Machine-learning estimates, not calculations

According to surrogate r²SCAN+rVV10, the KMgF3(100)/CdF2(110) interface has a work per unit area to separate the interface into two free surfaces of 0.9 J/m2.
According to surrogate r²SCAN+rVV10, the CoGe2(110)/SrZn2As2(10-11) interface (remark: this method failed a lab check: work of separation) has a work per unit area to separate the interface into two free surfaces of 1.2 J/m2.
According to surrogate r²SCAN+rVV10, the WC(11-20)/Nb3Si(110) interface has a work per unit area to separate the interface into two free surfaces of 5.6 J/m2.
At the surrogate r²SCAN+rVV10 level, P63/mmc Tb(10-10) on P6/mmm HfB2(11-20) shows a work per unit area to separate the interface into two free surfaces of 4.1 J/m2.
According to surrogate r²SCAN+rVV10, I41/amd WB(001) on Pnnm RuSb2(101) (remark: this method failed a lab check: work of separation) has a work per unit area to separate the interface into two free surfaces of 2.7 J/m2.
According to surrogate r²SCAN+rVV10, the hexagonal Co(10-10)/Tc(10-11) interface has a work per unit area to separate the interface into two free surfaces of 5 J/m2.
According to surrogate r²SCAN+rVV10, the BaSrTi2O6(110) [perovskite (100)]/In4Se3(010) interface has a work per unit area to separate the interface into two free surfaces of 0.4 J/m2.
According to surrogate r²SCAN+rVV10, the SnF3(100)/CdSiAs2(101) interface has a work per unit area to separate the interface into two free surfaces of 0.5 J/m2.
According to surrogate r²SCAN+rVV10, the Tc(10-11)/TiN(100) interface has a work per unit area to separate the interface into two free surfaces of 3 J/m2.
At the surrogate r²SCAN+rVV10 level, the Pd2Ge(10-10)/AgYTe2(100) interface (remark: this method failed a lab check: work of separation) shows a work per unit area to separate the interface into two free surfaces of 1.3 J/m2.
At the surrogate r²SCAN+rVV10 level, the Nb5Ge3(211)/PbS(111) interface (remark: this method failed a lab check: work of separation) shows a work per unit area to separate the interface into two free surfaces of 1.4 J/m2.
At the surrogate r²SCAN+rVV10 level, Pm-3m BaMoO3(111) on P4/nmm BiOI(001) (remark: this method failed a lab check: work of separation) shows a work per unit area to separate the interface into two free surfaces of 1.1 J/m2.
According to surrogate r²SCAN+rVV10, the MoB2(10-14)/La2O2Se(01-11) interface (remark: this method failed a lab check: work of separation) has a work per unit area to separate the interface into two free surfaces of 1.3 J/m2.
At the surrogate r²SCAN+rVV10 level, the Pt(111)/Bi2MgO6(101) interface (remark: this method failed a lab check: work of separation) shows a work per unit area to separate the interface into two free surfaces of 2.6 J/m2.
At the surrogate r²SCAN+rVV10 level, the Ga2AsP(112) [zincblende (110)]/cubic ZnS(110) interface shows a work per unit area to separate the interface into two free surfaces of 1.5 J/m2.
According to surrogate r²SCAN+rVV10, the SnS(100)/SrNiF6(11-20) interface has a work per unit area to separate the interface into two free surfaces of 1 J/m2.
According to surrogate r²SCAN+rVV10, the MoC(10-11)/Bi4Se3(0001) interface has a work per unit area to separate the interface into two free surfaces of 1.4 J/m2.
According to surrogate r²SCAN+rVV10, the YGe(010)/Li3As(10-10) interface (remark: this method failed a lab check: work of separation) has a work per unit area to separate the interface into two free surfaces of 1 J/m2.
According to surrogate r²SCAN+rVV10, I41/amd Sn(100) on Fm-3m ZrN(100) has a work per unit area to separate the interface into two free surfaces of 1.4 J/m2.
According to surrogate r²SCAN+rVV10, the Mg(0001)/TiSi-terminated Ti5Si3(0001) (Mn5Si3 type) interface (remark: this method has passed no lab check, and failed one on pairs that react) has a reversible work per unit area to separate the interface into two free surfaces of 1.8 J/m2.
At the surrogate r²SCAN+rVV10 level, the CdSiAs2(110)/LaVO4(010) interface shows a work per unit area to separate the interface into two free surfaces of 0.9 J/m2.
At the surrogate r²SCAN+rVV10 level, Pm-3n Mo3Si(100) on Fm-3m TiC(100) shows a work per unit area to separate the interface into two free surfaces of 2.8 J/m2.
According to surrogate r²SCAN+rVV10, the VIr3(100)/TiAlN2(001) [rock salt (100)] interface has a work per unit area to separate the interface into two free surfaces of 3.7 J/m2.
At the surrogate r²SCAN+rVV10 level, the RuAl(110)/NiSi2(110) (fluorite type) interface (remark: this method has passed no lab check, and failed one on pairs that react) shows a reversible work per unit area to separate the interface into two free surfaces of 4.1 J/m2.
According to surrogate r²SCAN+rVV10, the ZrTe(10-11)/La2SiO5(100) interface (remark: this method failed a lab check: work of separation) has a work per unit area to separate the interface into two free surfaces of 1.2 J/m2.
At the surrogate r²SCAN+rVV10 level, the Pt2Si(112)/LaCu2(10-10) interface shows a work per unit area to separate the interface into two free surfaces of 3.1 J/m2.
At the surrogate r²SCAN+rVV10 level, the In(001)/Pd3S(110) interface shows a work per unit area to separate the interface into two free surfaces of 2.6 J/m2.
According to surrogate r²SCAN+rVV10, the In(101)/PtSn(10-11) interface has a work per unit area to separate the interface into two free surfaces of 2.4 J/m2.
According to surrogate r²SCAN+rVV10, the MgSb2O6(001)/Sr4As2O(001) interface has a work per unit area to separate the interface into two free surfaces of 2.6 J/m2.
According to surrogate r²SCAN+rVV10, the TiB(210)/TaB2(10-11) interface has a work per unit area to separate the interface into two free surfaces of 3.7 J/m2.
At the surrogate r²SCAN+rVV10 level, the BaAg5(0001)/NiSi2(111) interface shows a work per unit area to separate the interface into two free surfaces of 1.9 J/m2.
At the surrogate r²SCAN+rVV10 level, the AgScO2(01-12)/BaCu2S2(100) interface shows a work per unit area to separate the interface into two free surfaces of 1.1 J/m2.